Surrogate-model predictions

crystal & symmetry & system & theory & remark & result \\
\hline
monoclinic hafnium oxide & - & C substitutional on O neighboring vanadium in an interstitial position & surrogate DFT-HSE06 & shallow levels aren't counted & transition level ε(+7/+8) measured from the VBM 1.55 eV \\
monoclinic ZrO2 & P21/c & Cd on Zr's site next to a vacancy of Zr & estimated DFT-HSE06 & shallow levels aren't counted & transition level ε(-2/-1) measured from the VBM 1.48 eV \\
3C-silicon carbide & F-43m & Be–Ni complex (Be_C–Ni_i) & surrogate DFT-HSE06 & shallow levels aren't counted & transition level ε(+1/+2) measured from the VBM 0.07 eV \\
alpha-Al2O3 & R-3c & Te on O's site next to interstitial vanadium (V, which isn't a vacancy) & estimated DFT-HSE06 & shallow levels aren't counted & transition level ε(0/+1) measured from the VBM 6.18 eV \\